# ML estimates for possibly hypothetical materials (not simulated directly)

[ML-r2SCAN+rVV10] amorphous Al13W8Te79 (remark: a learned potential made the glass): density (d) = 5.50 g/cm^3
[ML-r2SCAN meta-GGA] PdSb contact to 3C-SiC(110): interface energy = 2.00 J/m^2
[ML-r2SCAN+rVV10 with HSE06 band edges] rhombohedral Ca2PI(10-11)/tetragonal BaO2(001) heterostructure: ΔEv (Ca2PI relative to BaO2) = 1.70 eV
[ML-r2SCAN+D3] amorphous germanium-arsenic-tellurium-selenium (8 at.% Ge, 8 at.% As, 18 at.% Te and 66 at.% Se) (remark: a learned potential made the glass): predicted energy gap excluding band tails = 1.43 eV
[ML-HSE06 hybrid DFT] Ag1 P1 Sr1 [P-62m, no. 189], La_Sr center (remark: further charges may be stable): (+1/0) CTL above the VBM = 0.20 eV
[ML-HSE06 hybrid DFT] amorphous Sb10Ge16S74 (remark: a learned potential made the glass): predicted energy gap excluding band tails = 2.78 eV
[ML-r2SCAN+rVV10] bilayer OsBr2 (remark: this method failed a lab check): work of adhesion = 0.257 J/m^2
[ML-r2SCAN with HSE06's shift] amorphous Ta96Fe4 oxide (remark: a learned potential made the glass; this method failed a lab check): predicted Eg (Tauc) = 4.59 eV
[an ML model of the study of a defect (r2SCAN+rVV10, against HSE06's band edges)] ordered AlSb0.5As0.5 [I-42d, no. 122], S_Al center (remark: further charges may be stable): formation energy of the defect with the Fermi level at mid-gap, under growth conditions that favour it = 3.43 eV
[ML-r2SCAN meta-GGA] Co2 Sn1 Ti1 [Fm-3m, no. 225], (2 1 1) surface plane: vacuum work function = 3.90 eV
[ML-r2SCAN meta-GGA] As1 Ca2 La2 O2 Ta1 [P4mm, no. 99]: formation enthalpy = -1.95 eV/atom
[an ML model of a dielectric-dependent hybrid + SOC] KTa0.5Sb0.5O3/NaTa0.5Sb0.5O3 heterostructure on La0.5Bi0.5LuO3(001) (remark: this method failed a lab check): ΔEc (NaTa0.5Sb0.5O3 relative to KTa0.5Sb0.5O3) = -0.09 eV
[ML-r2SCAN meta-GGA] ordered ScP0.25As0.75 [Cmmm, no. 65]: B0 = 94 GPa
[ML-r2SCAN meta-GGA] Al2 As1 Ge1 K1 [P2_1/c, no. 14], (0 1 1) surface plane: ionization potential = 3.38 eV
[ML-r2SCAN+rVV10] W(110) on Si-ended V3Si(111) (A15 structure) (remark: this method failed a lab check): interfacial work of separation = 4.82 J/m^2
[ML-r2SCAN meta-GGA] C1 Fe2 P1 Zr1 [Cmcm, no. 63], V_P^0 center, under phosphorus-rich conditions: formation energy E_f = 3.31 eV
[an ML model of a dielectric-dependent hybrid + SOC] β-(In0.25Ga0.75)2O3/β-Al0.75In0.25GaO3 heterostructure on β-Ga2O3(010) (remark: this method failed a lab check): ΔEv (β-In0.5Ga1.5O3 relative to β-Al0.75In0.25GaO3) = 0.02 eV
[ML-r2SCAN meta-GGA] Pt3Ga5 [P63/mmc]: B0 = 141 GPa
[ML-r2SCAN+rVV10] B2 Hf1 Na2 O6 [R-3, no. 148]: B0 = 82 GPa
[ML-r2SCAN+rVV10] amorphous As33In11Ta38Te18 (remark: a learned potential made the glass): E = 62 GPa
[ML-r2SCAN+rVV10] Co(0001) on top of Ta2C(0001) (remark: this method failed a lab check): interfacial work of separation = 5.37 J/m^2
[ML-r2SCAN on a learned potential's paths] Sc2AsTe [P63/mmc], Te migration by the vacancy mechanism, path: the easiest: migration energy = 2.13 eV
[ML-r2SCAN+rVV10] F18 Mg2 Os1 Ru2 Zn1 [R-3, no. 148]: predicted E_gap = 0.50 eV
[ML-HSE06 hybrid DFT] amorphous Al-Si-O (cation ratio Al:Si = 54:46) (remark: a learned potential made the glass): predicted Eg including tail states = 5.65 eV
[ML-r2SCAN meta-GGA] Y4TaZn8Ru2 [P4/nmm], (113) surface: E_surf = 1.50 J/m^2
[ML-r2SCAN meta-GGA] Au2 Ca5 Pt1 [Pbam, no. 55], (2 1 1) surface plane: E_surf = 0.67 J/m^2
[ML-r2SCAN with HSE06 band edges] dysprosia (Dy2O3) [C2/m, no. 12], Y_Dy center, in the growth limit that most favours this defect (remark: further charges may be stable): midgap formation energy = 0.09 eV
[ML-r2SCAN with HSE06 band edges] MgAg contact to CdZnTe2(001) (remark: this method failed a lab check): Ec − EF at the interface = 0.35 eV
[ML-r2SCAN meta-GGA] O1 Os2 Ti4 [Fd-3m, no. 227]: B0 = 226 GPa
[ML-GGA-PBEsol] Ti3C [R-3]: B0 = 147 GPa
[ML-r2SCAN+rVV10] amorphous Zr-doped BaO (21 cation % Zr) (remark: a learned potential made the glass): ΔEf = -3.12 eV/atom
[ML-r2SCAN meta-GGA] Ag3Sb contact to ZnO(000-1): interface energy = 0.91 J/m^2